Update: Ba2Cd3Pt (P63/mmc) ML-estimated in-plane lattice constant is 6.46 Angstrom.

Typical value at room temperature, ML-estimated a-axis lattice constant of Mo0.45W0.55 (space group Im-3m): 0.3139 nm

Lab notebook, p. 12: Ta0.71Ti2.29Al0.77C2 [P63/mmc], ML-estimated lattice constant a = 3.007 angstroms

The ML-estimated lattice constant a shown by Sm26In9Pd8 (P4/mbm) is 1.181 nm.

Typical value at room temperature, ML-estimated lattice constant a of K0.26Ba0.74Fe2As2 (I4/mmm): 4.746 ångströms

The ML-estimated cell parameter a of SmNi4Cu3O12 (Im-3) takes the value 6.97 Å.